Learned estimates of DFT results for known or invented materials.

ML-r2SCAN+rVV10 with HSE06 band edges predicts that cubic In2O3 (110) contacted by monoclinic Nb2Se3 (10-1) (remark: this method failed a lab check) has an electron barrier of -0.13 eV.
ML-r2SCAN+rVV10 with HSE06 band edges gives monoclinic ZnSiO3 (010) contacted by orthorhombic Cr3C2 (100) (remark: this method failed a lab check) an electron barrier of 1.38 eV.
ML-r2SCAN+rVV10 with HSE06 band edges gives Pmmn Ag3Sn(100) on P-3m1 SnSe2(0001) (remark: this method failed a lab check) an electron barrier of 0.10 eV.
ML-r2SCAN+rVV10 with HSE06 band edges gives hexagonal MoS2 (0001) contacted by tetragonal MoO2 (101) (remark: this method failed a lab check) an electron barrier of 0.28 eV.
ML-r2SCAN+rVV10 with HSE06 band edges gives B3 AlSb (110) contacted by orthorhombic SrSn (111) (remark: this method failed a lab check) an electron barrier of 0.97 eV.
ML-r2SCAN+rVV10 with HSE06 band edges predicts that tetragonal HgCdTe2 (112) [zincblende (110)] contacted by orthorhombic Pd3S (001) (remark: this method failed a lab check) has an electron barrier of -0.11 eV.
ML-r2SCAN+rVV10 with HSE06 band edges gives Pm-3m NdHg(100) on Ibam Ba2ZnAs2(010) (remark: this method failed a lab check; 4f levels left out) an electron barrier of 0.10 eV.
ML-r2SCAN+rVV10 with HSE06 band edges gives Fm-3m LaTe(100) on Pnma YF3(010) (remark: this method failed a lab check) an electron barrier of 2.07 eV.
ML-r2SCAN+rVV10 with HSE06 band edges predicts that orthorhombic YF3 (010) contacted by tetragonal MoO2 (100) (remark: this method failed a lab check) has an electron barrier of 4.76 eV.
ML-r2SCAN+rVV10 with HSE06 band edges predicts that rhombohedral BaSnF6 (10-10) contacted by cubic TiN (100) (remark: this method failed a lab check) has an electron barrier of 0.78 eV.
ML-r2SCAN+rVV10 with HSE06 band edges gives rhombohedral NaYS2 (0001) contacted by tetragonal TiAlN2 (001) [rock salt (100)] (remark: this method failed a lab check) an electron barrier of 0.14 eV.
ML-r2SCAN+rVV10 with HSE06 band edges predicts that Fm-3m TiC(100) on I-42m Cu2HgSiTe4(001) (remark: this method failed a lab check) has an electron barrier of 0.39 eV.